ML estimates for materials that may not exist (not first-principles results):

- Sr$_5$Zn$_3$Te$_2$S$_{12}$ in P3: ML-r2SCAN+rVV10 mean electron mass 0.70 electron masses
- Mg3ZrMn4F21 in C2: ML-r2SCAN+U hole mass 10.3 m_e
- Sr₂PdZnGa₂ in Ibam, #72: ML-r²SCAN plasma frequency 3.61 eV
- In$_{0.375}$Ga$_{0.625}$As$_{0.8125}$Sb$_{0.1875}$/AlAsSb (Sb fraction 0.5625) interface (substrate: In$_{0.9375}$Ga$_{0.0625}$P(001)): ML-HSE06 + spin-orbit coupling (remark: this method failed a lab check) hole barrier from the first layer into the second 0.18 eV
- O-terminated diamond(111) contacted by Zr$_5$Pb$_3$: ML-r²SCAN interface energy -5.88 J/m²
- film of tetragonal AlGaAs₂ (100) [zincblende (110)] on orthorhombic Ag₂BaSnSe₄ (010): ML-r2SCAN+rVV10 with HSE06 band edges valence offset (film less substrate) -0.55 eV
- Ba2Ge3O8 in P21/c, interstitial Ba, in the growth that favours it most: ML-r2SCAN with HSE06 band edges (remark: further charges may be stable) formation energy with Fermi level in mid gap 1.44 eV
- YIn(NbO$_4$)$_2$ in I$\bar{4}$m2: ML-r²SCAN (remark: without LO-TO splitting) top optical phonon 883 cm⁻¹
- PtAl intermetallic in P2$_1$3, aluminum diffusing interstitially, path: the easiest: ML-r2SCAN on a learned potential's paths migration barrier 0.29 eV
- Tl$_2$SiS$_4$ in C2/m: ML-HSE06 with spin-orbit coupling where it matters, averaged at 300 K, over all directions mean hole mass in HSE06 0.89 mₑ
- Y2Ga3 in Fdd2, Ga and Y on each other's sites, charge: 0: ML-r²SCAN energy to exchange two nearby atoms 3.22 eV
- Ni(111) on WO3(001) (monoclinic tungsten trioxide structure): ML-r2SCAN+rVV10 with HSE06 band edges electron barrier 0.23 eV
- InS$_2$ (indium sulfide) in P2$_1$, (1 0 $\bar{1}$) face, from the bulk band edges: ML-r2SCAN+rVV10 ionization potential 5.92 eV
- Zr$_3$SnN$_2$ (zirconium tin nitride) in P6$_3$/mmc: ML-r²SCAN plasma frequency 3.80 eV
- palladium diselenide in P2$_1$/c: ML-r2SCAN+rVV10 mean electron mass 0.46 electron masses
- CsDy2Cu3S5 in Cmcm, at 300 K: ML-r²SCAN isotopically pure lattice thermal conductivity 1.40 W/(m K)
- Sr$_2$AlGe$_4$Ru$_3$ in I4/mmm: ML-r²SCAN mean linear thermal expansion at 300 K 10.4 ppm/K
- BaPtH₄ in Immm, #71: ML-r²SCAN bulk modulus 37.6 GPa
- ZnCr$_2$Fe$_2$P$_2$O$_{12}$ in Pnma: ML-r2SCAN+U and PBEsol+U static permittivity 11.1
- Re3CoOs in Ama2, Re and Os on each other's sites, charge: 0: ML-r²SCAN energy to exchange two nearby atoms -0.09 eV
- PbHfO3/CaSnO3 on LaInO3(001): an ML model of a dielectric-dependent hybrid + spin-orbit coupling (remark: this method failed a lab check) hole barrier from the first layer into the second 1.36 eV
- a-Fe$_{0.66}$Si$_{0.21}$Ge$_{0.13}$: ML-r²SCAN (remark: a learned potential made the glass) density 7.06 g/cm³
- GeSb$_2$S$_4$ in R$\bar{3}$m: ML-r2SCAN+rVV10 mean linear thermal expansion at 300 K 21.9 ppm/K
- CaAs2O6 in P-31m: ML-HSE06, on the structure from r2SCAN electronic permittivity in HSE06 3.22